{"formula": "Pmn21 Ag3PSe4(010) on P-4m2 Si3Ge(210) [diamond structure (310)]", "xc": "ML-r2SCAN+rVV10 with HSE06 band edges", "valence band offset of Ag₃PSe₄ with respect to Si₃Ge [eV]": -0.41}
{"formula": "glassy Ga₈Ge₃₂Si₄Se₅₆", "xc": "an ML model of a learned potential", "density (d) [g/cm3]": 4.38}
{"formula": "Ag(HBrO₃)₃(BrO₃)", "sg": "R3, rhombohedral", "xc": "ML-HSE06 hybrid DFT", "predicted electronic band gap [eV]": 4.39}
{"formula": "Cu2SrSiTe4", "sg": "I-42m", "case": "neutral Si vacancy, Si-rich", "xc": "ML-r2SCAN+rVV10", "ΔEf [eV]": 1.58}
{"formula": "TiYCo₂Ge₄", "sg": "Amm2, orthorhombic", "xc": "ML-r2SCAN meta-GGA", "predicted electronic band gap [eV]": 0.00}
{"formula": "Pnnm RuSb2(110) on Fm-3m LuN(100)", "xc": "ML-r2SCAN+rVV10 with HSE06 band edges", "valence band offset of RuSb₂ with respect to LuN [eV]": 0.07}
{"formula": "IrGa on GaN(000-1)", "xc": "ML-r2SCAN meta-GGA", "specific interfacial energy [J m-2]": 1.39}
{"formula": "Hf4SnSi", "sg": "P4/mcc", "xc": "ML-r2SCAN meta-GGA", "formation enthalpy [eV/atom]": -0.57}
{"formula": "BiGaO₃/BaTiO₃ heterojunction, (001) orientation, at the in-plane lattice constant of NaTa₀.₂₅Nb₀.₇₅O₃", "xc": "an ML model of a dielectric-dependent hybrid + spin-orbit coupling", "remark": "this method failed a lab check", "conduction band offset of BaTiO₃ with respect to BiGaO₃ [eV]": -0.69}
{"formula": "amorphous As20Si3Te77", "xc": "ML-r2SCAN+D3", "remark": "a learned potential made the glass", "predicted Eg (without band tails) [eV]": 0.93}
{"formula": "BaY2Mn3As2O10", "sg": "P-1", "xc": "ML-HSE06, on the structure from r2SCAN+U", "ε∞ (HSE06)": 3.70}
{"formula": "Co₂AlSi₂ (112̄0) on Th₂N₂Te (103)", "xc": "ML-r2SCAN+rVV10 with HSE06 band edges", "remark": "this method failed a lab check", "φBn [eV]": 1.12}
{"formula": "C2H9N9O", "sg": "P-1", "xc": "ML-HSE06 hybrid DFT", "predicted electronic band gap [eV]": 5.11}
{"formula": "LaIr₆B₄(0001)", "sg": "P6/mmm, hexagonal", "xc": "ML-RPBE", "Ead of O using RPBE [eV]": -0.46}
{"formula": "YTaO₄ (1̄11) (M′-fergusonite structure) with an Au (001) overlayer", "xc": "ML-r2SCAN+rVV10 with HSE06 band edges", "φBn [eV]": 2.30}
{"formula": "KBiNb₄O₄F₁₆", "sg": "Pnn2, orthorhombic", "xc": "ML-r2SCAN meta-GGA", "predicted electronic band gap [eV]": 4.57}
{"formula": "FeAlVO₄", "sg": "Imma, orthorhombic", "xc": "ML-r2SCAN+rVV10", "compression modulus [GPa]": 211}
{"formula": "Ba₆Mg₁₁F₃₄", "sg": "P1̄, triclinic", "xc": "ML-HSE06 hybrid DFT", "predicted electronic band gap [eV]": 9.30}
{"formula": "Sr₂NiZrO₆", "sg": "Fm3̄m, cubic", "case": "vacancy-mediated Ni self-diffusion, ion charge: 2, path: the easiest", "xc": "ML-r2SCAN on a learned potential's paths", "migration energy [eV]": 3.29}
{"formula": "ZrLa₅N₃(001)", "sg": "Imma, orthorhombic", "xc": "ML-r2SCAN meta-GGA", "WF [eV]": 2.67}
{"formula": "SnO (001) (litharge structure) with an Al (001) overlayer", "xc": "ML-r2SCAN+rVV10", "remark": "this method failed a lab check", "ideal work of separation (W_sep) [J m-2]": 0.67}
{"formula": "Ti5Ge3 on H-terminated diamond(110)", "xc": "ML-r2SCAN meta-GGA", "specific interfacial energy [J m-2]": 0.90}
{"formula": "FrK₂Dy₃Te₃O₃", "sg": "R3m, rhombohedral", "xc": "ML-r2SCAN+rVV10", "formation enthalpy [eV/atom]": -2.38}
{"formula": "Be/InAlP₂ (001) metal-semiconductor junction", "xc": "ML-r2SCAN meta-GGA", "specific interfacial energy [J m-2]": 1.43}